Learned estimates of DFT results for possibly hypothetical materials (not first-principles results):

Compound & Symmetry & System & Functional & Valence band maximum below the vacuum level [eV] \\
\hline
(1 0 -1) Sn2Ca3P4 surface & P21/c & from the bulk band edges & ML-r2SCAN meta-GGA & 4.29 \\